At the ML-HSE level, amorphous scandium-sulfur (24 at.% Sc and 76 at.% S) (remark: a learned potential made the glass) shows an estimated gap without tail states of 2.73 eV.